Output of a DFT surrogate for real and hypothetical materials.

Cr(110) deposited on α-silicon nitride-type Si3N4(0001) by ML-r2SCAN+rVV10 (remark: this method failed a lab check) => work of separation 3.05 J/m²
Au(001) deposited on TiSi(001) by ML-r2SCAN+rVV10 (remark: this method failed a lab check) => work of separation 2.81 J/m²
Be(0001) deposited on B-terminated ReB2(0001) by ML-r2SCAN+rVV10 (remark: this method failed a lab check) => work of separation 2.49 J/m²
Nb(110) deposited on MgO(001) by ML-r2SCAN+rVV10 (remark: this method failed a lab check) => work of separation 0.89 J/m²
K(110) on BeO(10−10) (wurtzite structure) by ML-r2SCAN+rVV10 (remark: this method failed a lab check) => work of separation 0.22 J/m²
Au(111) deposited on C-terminated Ti3AlC(001) by ML-r2SCAN+rVV10 (remark: this method failed a lab check) => work of separation 2.86 J/m²
Ca(111) deposited on Zr-terminated SrZrO3(101) by ML-r2SCAN+rVV10 (remark: this method failed a lab check) => work of separation 1.33 J/m²
Cu(001) deposited on SrF2(111) by ML-r2SCAN+rVV10 (remark: this method failed a lab check) => work of separation 0.48 J/m²
La(111) on Nb2O5(110) (B-type pentoxide structure) by ML-r2SCAN+rVV10 (remark: this method failed a lab check) => work of separation 2.80 J/m²
Pt3Sn(111) deposited on HfSi(210) by ML-r2SCAN+rVV10 (remark: this method failed a lab check) => work of separation 3.48 J/m²
CuAu(101) deposited on O-terminated PtCoO2(0001) by ML-r2SCAN+rVV10 (remark: this method failed a lab check) => work of separation 2.37 J/m²
NiAl(110) deposited on rutile-type TiO2(100) by ML-r2SCAN+rVV10 (remark: this method failed a lab check) => work of separation 0.83 J/m²